NaYLaVN4 (space group I-4) was studied in ML-r2SCAN meta-GGA, where its predicted band gap equals 2.07 eV. Within ML-r2SCAN meta-GGA, monoclinic RbLa2Ta5C16N18 (space group P21/m) (remark: without LO-TO splitting) is found to have a highest zone-center phonon frequency of 2240 cm-1. Within ML-r2SCAN meta-GGA, cubic Tb4IrIn (space group F-43m) is found to have a phonon-limited resistivity at 300 K of 191 μΩ cm. the In0.875Al0.125As/In0.9375Al0.0625P heterojunction, coherently strained to (001)-oriented In0.75Al0.25As was studied in ML-HSE06+SOC (remark: this method failed a lab check), where its electron barrier from the first layer into the second equals 0.38 eV. La and Al on each other's sites in orthorhombic BaLa3Al3 (space group Pmmn) (charge: 0) was studied in ML-r2SCAN meta-GGA, where its energy to exchange two nearby atoms equals 1.57 eV. Within ML-r2SCAN meta-GGA, the (0001) surface of Ti4InN2 (space group P-3m1) is found to have a work function of 4.49 eV. Within ML-r2SCAN meta-GGA, monoclinic Sr8NiAg2 (space group Cm) is found to have a predicted band gap of 0.00 eV. Within ML-r2SCAN+D4, O (space group R-3m) is found to have a predicted band gap of 2.34 eV. the Hg0.3125Mg0.6875Te/Hg0.6875Cd0.3125Te heterojunction, coherently strained to (001)-oriented CdTe was studied in ML-HSE06+SOC (remark: this method failed a lab check), where its hole barrier from the first layer into the second equals -0.57 eV. orthorhombic palladium diselenide (PdSe2) (space group Pnnm) was studied in ML-r2SCAN meta-GGA, where its formation energy equals -0.27 eV/atom. cubic iridium triphosphide (110)/cubic gallium arsenide (100) was studied in ML-r2SCAN+rVV10 (remark: this method failed a lab check), where its work of separation equals 1.84 J/m². Within ML-r2SCAN+rVV10, orthorhombic Ag2CdInSe4 (space group Pmn21) is found to have a shear modulus of 9.0 GPa.